Surrogate-model predictions

{"compound": "P4/mmm TiAlN2(001) [rock salt (100)] on Pm-3m BaZrO3(100)", "method": "surrogate r2SCAN+rVV10", "remark": "this method failed a lab check: work of separation", "work of separation [J/m2]": 3.04}
{"compound": "Cmcm ZrSi(001) on C2/m TaSb2(10-1)", "method": "surrogate r2SCAN+rVV10", "work of separation [J/m2]": 1.6}
{"compound": "BaO-ended BaTiO3(001) covered by Sn(100)", "method": "surrogate r2SCAN+rVV10", "remark": "this method failed a lab check: a work of adhesion's change between two substrates", "work of separation [J/m2]": 0.51}
{"compound": "Fm-3m VH2(111) on P6/mmm YCo5(10-10)", "method": "surrogate r2SCAN+rVV10", "work of separation [J/m2]": 2.95}
{"compound": "P4/mmm NbIr(110) on C2/c SrAl4O7(110)", "method": "surrogate r2SCAN+rVV10", "remark": "this method failed a lab check: work of separation", "work of separation [J/m2]": 2.57}
{"compound": "I4/mmm WSi2(101) on R-3m BaNiF6(11-20)", "method": "surrogate r2SCAN+rVV10", "remark": "this method failed a lab check: work of separation", "work of separation [J/m2]": 2.6}
{"compound": "Ga4GeO8(20-1)/CaPtF6(11-20) interface", "method": "surrogate r2SCAN+rVV10", "work of separation [J/m2]": 1.06}
{"compound": "NbAu2(10-11)/MgI2(0001) interface", "method": "surrogate r2SCAN+rVV10", "remark": "this method failed a lab check: work of separation", "work of separation [J/m2]": 0.42}
{"compound": "DyH2(111)/BaSe3(100) interface", "method": "surrogate r2SCAN+rVV10", "remark": "this method failed a lab check: work of separation", "work of separation [J/m2]": 1.52}
{"compound": "Fm-3m Rb2TeCl6(111) on P63/mmc MnTe(0001)", "method": "surrogate r2SCAN+rVV10", "work of separation [J/m2]": 0.2}
{"compound": "Ti-ended Ti2GaC(0001) covered by Cr(110)", "method": "surrogate r2SCAN+rVV10", "remark": "this method has passed no lab check, and failed one on pairs that react", "work of separation [J/m2]": 4.42}
{"compound": "Ni3C(11-23)/Ca2ZnN2(001) interface", "method": "surrogate r2SCAN+rVV10", "remark": "this method failed a lab check: work of separation", "work of separation [J/m2]": 2.32}
{"compound": "P63/mmc AuSn(10-11) on Cmcm ScGe(111)", "method": "surrogate r2SCAN+rVV10", "work of separation [J/m2]": 1.61}
{"compound": "Co2Si(001)/FePd(001) interface", "method": "surrogate r2SCAN+rVV10", "work of separation [J/m2]": 4.45}
{"compound": "TaTe2(20-1)/Cu3Ge(001) interface", "method": "surrogate r2SCAN+rVV10", "work of separation [J/m2]": 0.91}
{"compound": "KO(110)/KH(100) interface", "method": "surrogate r2SCAN+rVV10", "work of separation [J/m2]": 0.38}
{"compound": "Cmcm YGe3(010) on Im-3m W(111)", "method": "surrogate r2SCAN+rVV10", "work of separation [J/m2]": 4.23}
{"compound": "Ta2AlC(0001)/Nb3Pt(100) interface", "method": "surrogate r2SCAN+rVV10", "work of separation [J/m2]": 5.39}
{"compound": "Ir(111)/WSi2(110) interface", "method": "surrogate r2SCAN+rVV10", "work of separation [J/m2]": 5.37}
{"compound": "SrSn(111)/TaP(103) interface", "method": "surrogate r2SCAN+rVV10", "work of separation [J/m2]": 1.46}
{"compound": "LuRh2(110)/LiGa(100) interface", "method": "surrogate r2SCAN+rVV10", "work of separation [J/m2]": 3.1}
{"compound": "NbIr3(110)/Al(100) interface", "method": "surrogate r2SCAN+rVV10", "work of separation [J/m2]": 5.5}
{"compound": "YSi(010) covered by V(110)", "method": "surrogate r2SCAN+rVV10", "remark": "this method has passed no lab check, and failed one on pairs that react", "work of separation [J/m2]": 2.63}
{"compound": "SrPd2(100)/RbAu(110) interface", "method": "surrogate r2SCAN+rVV10", "remark": "this method failed a lab check: work of separation", "work of separation [J/m2]": 1.18}